Approximate values: calculated results with some random noise added.

In approximate r²SCAN+rVV10 with HSE06 band edges, the conduction-band offset (Si3N4 minus BaSe3) associated with BaSe3(101) [P-421m] covered by Si3N4(10-10) [P63/m] is about 3.4 eV.
Within the approximate LDA (VASP, on a learned potential's structure) approximation, the segregation energy normalised per defect for a Σ11(113) grain boundary in Ir with P for its roomy atom takes the value -1.34 eV.
Using approximate DFT (r2SCAN), we find that the 3D migration barrier for S migration by the interstitial mechanism in Y2O3 (Ia-3, bixbyite, charge +2) is about 1.07 eV.
Note that the approximate r²SCAN with HSE06 band edges hole injection barrier for Ta2Si on Si(001), with segregated Au (remark: this method failed its lab check) is 0.9 eV.
For reference, the approximate HSE06+SOC segregation energy with respect to a bulk site for an amorphous Ti0.33Si0.67 contact on Si (sample 3) with B in place of the Si atom at site 3 in the film (adjacent to 2 Ti and 4 Si) is -0.53 eV.
Result for Se for Ge in the film (site 16, with 8 Ti as neighbours) at a contact of amorphous Ti0.50(Si,Ge)0.50 on Si0.5Ge0.5, wide sample 2, approximate r²SCAN (VASP, relaxed) level, electron barrier height shift: -0.11 eV.
Our approximate dielectric-dependent hybrid+SOC estimate of the valence-band offset (La0.5Bi0.5ScO3 minus LaAl0.5Lu0.5O3) for La0.5Bi0.5ScO3/LaAl0.5Lu0.5O3 on Sr0.5Pb0.5TiO3(001) is 0.8 eV.
For W migration by the vacancy mechanism in Mo (Im-3m, bcc, on Mo's site, paired with a vacancy of Mo), the Arrhenius activation energy for diffusion expected from approximate DFT (r2SCAN) is 5.24 eV.
Approximate r²SCAN+rVV10 with HSE06 band edges puts the electron injection barrier for the Pd2B(110) [Pnnm]/Te(10-10) [P3121] interface (remark: this method failed a lab check: a barrier's change between two metals on one substrate) at 0.10 eV.
The approximate DFT (r2SCAN) functional places the highest transition-state energy among solute hops for v_Zn-mediated Sc_Zn diffusion in zinc-blende ZnS (F-43m, #216, charge state -1) at about 0.73 eV.
Evaluating the work of separation for a film of TaSi2(0001) [P6422] on TmN(100) [Fm-3m] (remark: this method failed a lab check: work of separation) with approximate r²SCAN+rVV10 gives 1.79 J m⁻².
For the change in the band discontinuities (GaP minus silicon) of GaP on Si(001) with N incorporated on Si sites at the interface (1.69×10¹⁴ atoms/cm²) (remark: another sort of site lies lower), approximate DFT (r2SCAN) yields -0.03 eV.
